Surrogate-model predictions

| formula | symmetry | system | theory | remark | result |
|---|---|---|---|---|---|
| CdTe | - | Mo_i in charge state +1, zinc-blende | ML-predicted HSE06 | - | hopping barrier for long-range diffusion 0.86 eV |
| monoclinic ZrO2 | P21/c | Ga substituting for Zr paired with an extra, interstitial K atom | surrogate HSE06 | - | binding energy (positive if they attract) (Ga_Zr(0) + K_i(+1) → Ga_Zr–K_i(+1)) 0.65 eV |
| CuAu-type InGaAs2 | - | Be at a site normally held by Ga next to Hf at a site normally held by Ga, an ordered alloy | ML-HSE06 | - | complex binding energy with E_F at the valence band's top 0.31 eV |
| silicon | - | defect pair of Ga at a substitutional site and the vanadium interstitial | ML-estimated HSE06 | shallow levels aren't counted | (+/0) donor level above the valence band 0.88 eV |
| zinc-blende ZnSe | - | 1NN complex of the Se monovacancy with substitutional Ta on the Zn site | ML-estimated HSE06 | - | energy lowering upon pairing, Ta_Zn(+1) + v_Se(0) → Ta_Zn–v_Se(+1) 0.39 eV |
| monoclinic HfO2 | - | N_O-Si_O complex | estimated HSE06 | - | binding energy (positive if they attract) (between neutral defects) 2.91 eV |
| beta-Ga2O3 | C2/m | complex of the Na-on-Ga substitution and the O_i defect at nearest-neighbour separation | ML-HSE06 | - | pair binding energy for a Fermi level at the host's own trapped hole's level 1.57 eV |
| rock-salt MgO | - | nearest-neighbor pair of zinc substituting for magnesium and substitutional chlorine on the oxygen sublattice | surrogate HSE06 | - | pair binding energy (Cl_O(+1) + Zn_Mg(0) → Cl_O–Zn_Mg(+1)) 0.53 eV |
| α-quartz GeO2 | P3121 | Al substituting for Ge paired with Cd substituting for Ge at nearest-neighbour distance | surrogate HSE06 | shallow levels aren't counted | location of ε(-2/-3) above the valence band edge 3.88 eV |
| In2O3 | Ia-3 | vacancy-assisted Re on In sites (with V_In) in the -4 charge state, bixbyite | estimated r2SCAN | - | activation energy for migration 2.53 eV |
| α-quartz SiO2 | - | Fe_i defect and Li at an interstitial site side by side | ML-estimated HSE06 | - | pair binding energy for a Fermi level at the conduction band's bottom 0.77 eV |
| hexagonal GaN | - | K interstitial immediately neighbouring a single H interstitial | estimated HSE06 | - | binding energy (positive if they attract) (Fermi level at the conduction band's bottom) 0.93 eV |
| 4H-SiC | - | In substituting for C next to Sc in place of one Si atom | estimated HSE06 | shallow levels aren't counted | +1/0 level, VBM-referenced 0.95 eV |
| hafnon, HfSiO4 | - | Y at a Hf site next to a Si vacancy | ML-estimated HSE06 | - | binding energy (positive if they attract) (between neutral defects) 1.02 eV |
| alpha-Al2O3 | R-3c | B_Al-Cu_Al complex | surrogate HSE06 | - | charge-conserving binding energy for B_Al(0) + Cu_Al(0) → B_Al–Cu_Al(0) 0.72 eV |
| anatase titania | - | pair made of vanadium in an interstitial position and boron on the titanium site | ML-estimated HSE | - | binding energy (positive if they attract) (Fermi level at the conduction band's bottom) 0.84 eV |
| ZrN | Fm-3m | Zn hopping via vacancies, rock-salt, on N's site, paired with a vacancy of N | ML-predicted r2SCAN | - | activation energy for migration 3.64 eV |
| zinc-blende ZnTe | - | fluorine atom at an interstitial site beside substitutional nitrogen on the tellurium sublattice | ML-estimated HSE06 | shallow levels aren't counted | thermodynamic charge transition level (0/-2) from the valence band 0.78 eV |
| bulk 2H-MoS2 | - | W on the Mo sublattice and Mg at a site normally held by Mo on neighbouring sites | surrogate HSE06 | - | binding energy (positive if they attract) (between neutral defects) 0.03 eV |
| Sc2O3 | Ia-3 | +1 state of Cu on interstitial sites, bixbyite | estimated HSE06 | - | rate-limiting migration barrier 0.7 eV |
| wurtzite ZnO | P63mc | Hf on Zn's site next to interstitial Cr | surrogate HSE06 | - | binding energy with pair and constituents neutral 0.33 eV |
| La2O3 | - | diffusing Y interstitials with charge +1, hexagonal | ML-r2SCAN | - | migration enthalpy 1.25 eV |
| HfZrO4 | Pc | one Sb atom in place of a host Zr atom and the Y-on-Zr substitution on neighbouring sites, an ordered alloy | surrogate HSE06 | - | binding energy (attraction positive) for Sb_Zr(+1) + Y_Zr(-1) → Sb_Zr–Y_Zr(0) 0.23 eV |
| rutile SnO2 | P42/mnm | Si at a Sn site paired with W in place of one Sn atom | estimated HSE06 | shallow levels aren't counted | ε(+2/+1) above the valence band maximum 2.39 eV |
| litharge-type SnO | - | -1 state of As(O) diffusing via V(O) | ML-r2SCAN | - | activation energy for migration 2.2 eV |
| wurtzite AlN | - | first-neighbour pair formed by Li at a site normally held by Al and a vacancy on the Al sublattice | ML-estimated HSE06 | - | binding energy of the neutral pair 1.26 eV |
| rhombohedral LaAlO3 | - | germanium at an aluminum site beside germanium substituting for aluminum | ML-estimated HSE06 | - | binding energy of the pair in charge state 0 0.09 eV |
| fluorite CaF2 | - | Y on Ca's site next to Zn on Ca's site | surrogate HSE06 | - | reaction energy gain for Y_Ca(+1) + Zn_Ca(+1) → Y_Ca–Zn_Ca(+2) -0.11 eV |
| 2H-WSe2 | P63/mmc | Li on W's site next to a vacancy of Se | estimated HSE06 | - | complex binding energy for total charge -1 1.49 eV |
| germanium | - | B substituting for Ge next to O substituting for Ge | estimated HSE06 | - | energy lowering upon pairing, B_Ge(-1) + O_Ge(0) → B_Ge–O_Ge(-1) 0.14 eV |
| wurtzite BeO | - | nearest-neighbor pair of an extra, interstitial Co atom and a C atom occupying a Be site | surrogate HSE06 | - | charge-conserving binding energy for C_Be(+2) + Co_i(+2) → C_Be–Co_i(+4) -1.96 eV |